PdSn on 4H-SiC(000-1) | ML-r2SCAN with HSE06 band edges (remark: this method failed a lab check) | electron barrier height: 1.40 eV
melt-quenched amorphous Zr88In6Ge6 | ML-r2SCAN (remark: a learned potential made the glass) | static relative permittivity: 18.0